Surrogate-model predictions

ML-r²SCAN+rVV10 gives P6/mmm LaCu2(10-11) on P63/mmc BN(0001) (remark: this method failed a lab check: work of separation) a work of separation per unit area of 0.39 J m-2.
ML-r²SCAN+rVV10 predicts that a rhombohedral Al6Ge5(10-11)/cubic BeSe(110) stack has a work of separation per unit area of 0.84 J m-2.
ML-r²SCAN+rVV10 predicts that a cubic HfW2(110)/tetragonal CuGaS2(110) stack (remark: this method failed a lab check: work of separation) has a work of separation per unit area of 3.07 J m-2.
ML-r²SCAN+rVV10 predicts that C2/c BiVO4(010) on R-3m B(01-12) has a work of separation per unit area of 3.29 J m-2.
ML-r²SCAN+rVV10 gives a monoclinic Ni3Sn4(001)/tetragonal RbN3(001) stack (remark: this method failed a lab check: work of separation) a work of separation per unit area of 0.51 J m-2.
ML-r²SCAN+rVV10 gives an orthorhombic Fe3Al2Si4(010)/cubic LaSb(100) stack a work of separation per unit area of 1.48 J m-2.
ML-r²SCAN+rVV10 predicts that a Cu3Au-type HfIr3(110)/hexagonal FeSn(20-21) stack has a work of separation per unit area of 3.52 J m-2.
ML-r²SCAN+rVV10 predicts that an orthorhombic TiGe2(111)/orthorhombic Ti3B4(001) stack has a work of separation per unit area of 3.06 J m-2.